At the ML-DFT-r2SCAN level, amorphous (Nb2O5)0.324(TiO2)0.561(La2O3)0.115 (remark: a learned potential made the glass) shows a low-frequency dielectric constant of 27.0.